Learned estimates of DFT results for materials that may not exist (not first-principles results)

We ran ML-r2SCAN+rVV10 with HSE06 band edges on a TiSe2(0001) contact on TeO2(101) (remark: this method failed a lab check) and found that its barrier height Φ_Bp is 1.5 eV.
When a ScAs(100) contact on Ga2AsP(100) [zincblende (110)] is calculated with ML-r2SCAN+rVV10 with HSE06 band edges (remark: this method failed a lab check), the barrier height Φ_Bp is 0.7 eV.
When a Zr3Si(110) contact on AlP(110) is calculated with ML-r2SCAN+rVV10 with HSE06 band edges (remark: this method failed a lab check), the barrier height Φ_Bp is 1.7 eV.
When P63/mmc C(0001) on Cmcm Sr3Sn2O7(100), fit 2 is calculated with ML-r2SCAN+rVV10 with HSE06 band edges (remark: this method failed a lab check), the barrier height Φ_Bp is 1.1 eV.
We ran ML-r2SCAN+rVV10 with HSE06 band edges on a Ni2Si(101) contact on RuAs2(001) (remark: this method failed a lab check) and found that its barrier height Φ_Bp is 0.4 eV.
When a hexagonal Co(10-10) contact on CdO(100) is calculated with ML-r2SCAN+rVV10 with HSE06 band edges (remark: this method failed a lab check), the barrier height Φ_Bp is 2.0 eV.
We ran ML-r2SCAN+rVV10 with HSE06 band edges on Cmcm TiSi2(010) on Pca21 HfO2(110) (remark: this method failed a lab check) and found that its barrier height Φ_Bp is 4.4 eV.
We ran ML-r2SCAN+rVV10 with HSE06 band edges on Fm-3m Co2MnAl(110) on P21/c HfO2(10-1) (remark: this method failed a lab check) and found that its barrier height Φ_Bp is 3.6 eV.
When a ThNi2(10-10) contact on GeAs2Se4(0001) [R-3m] is calculated with ML-r2SCAN+rVV10 with HSE06 band edges (remark: this method failed a lab check), the barrier height Φ_Bp is 0.4 eV.
When a FeNi3(100) contact on SrTiO3(110), coincidence cell 2 is calculated with ML-r2SCAN+rVV10 with HSE06 band edges (remark: this method failed a lab check), the barrier height Φ_Bp is 3.1 eV.
When a TiRu(111) contact on triclinic HfZrO4(101) [baddeleyite (-101)] is calculated with ML-r2SCAN+rVV10 with HSE06 band edges (remark: this method failed a lab check), the barrier height Φ_Bp is 4.1 eV.
We ran ML-r2SCAN+rVV10 with HSE06 band edges on an Ag(111) contact on PbSe(100) (remark: this method failed a lab check) and found that its barrier height Φ_Bp is 0.6 eV.
When a Ga(100) contact on SnWO4(010) is calculated with ML-r2SCAN+rVV10 with HSE06 band edges (remark: this method failed a lab check), the barrier height Φ_Bp is 1.5 eV.
We ran ML-r2SCAN+rVV10 with HSE06 band edges on an Au(100) contact on Rb2PtS2(011) (remark: this method failed a lab check) and found that its barrier height Φ_Bp is 0.9 eV.
When a Sb(0001) contact on YAlO3(110) is calculated with ML-r2SCAN+rVV10 with HSE06 band edges (remark: this method failed a lab check), the barrier height Φ_Bp is 3.7 eV.
We ran ML-r2SCAN+rVV10 with HSE06 band edges on P6/mmm ThNi2(10-10) on Fm-3m CdF2(111) (remark: this method failed a lab check) and found that its barrier height Φ_Bp is 5.1 eV.